Estimated by a model fitted to DFT

Within ML-predicted r²SCAN+rVV10, a hexagonal CrSb(10$\bar{1}$0)/rhombohedral KErS$_2$(10$\bar{1}$4) stack (remark: this method failed a lab check: work of separation) is found to have a work per unit area to separate the interface into two free surfaces of 0.51 J/m^2.
Fm-3m LaSe(100) on P63/mmc Li3P(0001) was studied in ML-predicted r²SCAN+rVV10 (remark: this method failed a lab check: work of separation), where its work per unit area to separate the interface into two free surfaces equals 0.53 J/m^2.
Pm-3m FeNi3(100) on Cmcm ZrSi2(001) was studied in ML-predicted r²SCAN+rVV10, where its work per unit area to separate the interface into two free surfaces equals 3.99 J/m^2.
a bcc Cs(110)/tetragonal Mo$_3$B$_2$(110) stack was studied in ML-predicted r²SCAN+rVV10, where its work per unit area to separate the interface into two free surfaces equals 1.19 J/m^2.